Output of a DFT surrogate for materials that may not exist (not first-principles results):

When Rb4CeO4 in P-1, No. 2 is calculated with ML-r²SCAN shifted to the HSE06 gap, the photovoltaic efficiency limit of a 0.5 μm film from direct optical transitions is 0.3 %.

We ran ML-r²SCAN+rVV10 on ZnIn2GeN4 in I-4, No. 82 and found that its hole DOS effective mass is 1.88 m_0.

We ran ML-r2SCAN on Li2Ca4Y3Be2B3O16 in Cc, No. 9 (temperature: 300 K) and found that its median mean free path of heat-carrying phonons is 16.7 nm.

When Cs2SrBe2F8 in R-3m, No. 166 is calculated with ML-r2SCAN, the predicted band-gap deformation potential dE_g/d ln V is -5.72 eV.

We ran ML-r2SCAN on Cs3Ac(BO3)2 in P-3m1, No. 164 and found that its predicted minimum direct band gap is 3.35 eV.

We ran ML-r²SCAN+rVV10 on C2H10N2S4W in P212121, No. 19 and found that its hydrostatic bulk modulus is 17 GPa.

When SrCeN2 in P63/mmc, No. 194 is calculated with ML-r2SCAN, the n is 2.92.

When tetragonal InPS4(100) covered by hexagonal MoTe2(0001) is calculated with ML-r²SCAN+rVV10 with HSE06 band edges, the conduction band offset E_c(MoTe2) − E_c(InPS4) is -0.14 eV.

When SrMgNi2 in P4/mmm is calculated with ML-r2SCAN, the average interband ε₂ between 800 and 2500 nm is 27.0.

When SrCa3Au8 in R3m is calculated with ML-r2SCAN, the largest intraband plasma frequency is 4.66 eV.

We ran ML-r2SCAN on Ba2Ru3O8 in C2/m, No. 12 and found that its highest lattice vibrational frequency is 662 cm⁻¹.

When SrMnSeO6 in P-31c, No. 163 is calculated with ML-r2SCAN, the m_e*[001] is 12.5 m_0.